Estimates for ideal, clean interfaces

According to surrogate r2SCAN+rVV10, P6222 TaGe2(0001) on Pm-3m ScPd3(111) has a work of separation of 3.49 J/m².
At the surrogate r2SCAN+rVV10 level, the Pd-terminated delafossite-structured PdCoO2(0001)/Sr(111) interface (remark: this method has passed no lab check, and failed one on pairs that react) shows a work of separation of 2.93 J/m².
At the surrogate r2SCAN+rVV10 level, Pm-3n Nb3Ge(100) on P213 PdGa(110) shows a work of separation of 3.39 J/m².
According to surrogate r2SCAN+rVV10, the O-terminated delafossite-structured PtCoO2(01−11)/Be(0001) interface (remark: this method has passed no lab check, and failed one on pairs that react) has a work of separation of 3.43 J/m².
At the surrogate r2SCAN+rVV10 level, orthorhombic PbZrO3(001) covered by hexagonal Hf(0001) (remark: this method failed a lab check: work of separation) shows a work of separation of 2.24 J/m².
At the surrogate r2SCAN+rVV10 level, cubic VTc(110) covered by cubic ScSe(100) shows a work of separation of 2.22 J/m².
According to surrogate r2SCAN+rVV10, I41/a BaAu2O4(112) on P4/nmm BaHBr(001) has a work of separation of 0.97 J/m².
According to surrogate r2SCAN+rVV10, cubic KCl(110) covered by hexagonal Ti5Si3(10-10) (remark: this method failed a lab check: work of separation) has a work of separation of 0.69 J/m².
According to surrogate r2SCAN+rVV10, Pnma Nd2S3(101) on P-3m1 CaCd2As2(10-11) has a work of separation of 0.62 J/m².
According to surrogate r2SCAN+rVV10, hexagonal Cr2AlC(0001) covered by cubic YPd3(111) has a work of separation of 4.2 J/m².
According to surrogate r2SCAN+rVV10, P4/mmm TiAlN2(001) [rock salt (100)] on Pbam PbZrO3(001) (remark: this method failed a lab check: work of separation) has a work of separation of 3.1 J/m².
According to surrogate r2SCAN+rVV10, hexagonal Ta3AlC2(0001) covered by cubic Nb3Sn(100) has a work of separation of 4.37 J/m².
According to surrogate r2SCAN+rVV10, tetragonal CsAgO(100) covered by cubic SnF3(111) has a work of separation of 1.1 J/m².
According to surrogate r2SCAN+rVV10, monoclinic HfSe3(001) covered by cubic LiF(100) has a work of separation of 0.27 J/m².
According to surrogate r2SCAN+rVV10, I4/mmm Gd2BiO2(101) on R-3m KLuS2(0001) (remark: this method failed a lab check: work of separation) has a work of separation of 0.9 J/m².
At the surrogate r2SCAN+rVV10 level, hexagonal WN(0001) covered by tetragonal WSi2(001) shows a work of separation of 4.86 J/m².